Properties predicted by machine learning for real and hypothetical materials (not calculations).

Formula, Method, Remark, Separation work [J/m²]
body-centered cubic lithium (110)/cubic ytterbium (100) interface, ML-r2SCAN+rVV10, this method failed a lab check, 1.07